Properties predicted by machine learning for known or invented materials (not calculations)

ML-r2SCAN+rVV10 run on RbLa4GaTe4 (1 0 -2) surface (C2/m) finished: workfunction = 3.20 eV
ML-r2SCAN+rVV10 run on MgCr2B6 (0 0 1) surface (Immm) finished: workfunction = 3.92 eV
ML-PBEsol run on YMg2P2 (0001) surface (P-3m1) finished: workfunction = 2.52 eV
ML-r2SCAN+rVV10 run on CaTm10AgBi2Sb6 (P4/nmm), (103) surface finished: workfunction = 3.67 eV